Surrogate-model predictions

According to ML-HSE06, migration of the Hf interstitial in diamond-cubic Ge [Fd-3m] (q=0) has a migration barrier of 1.81 eV.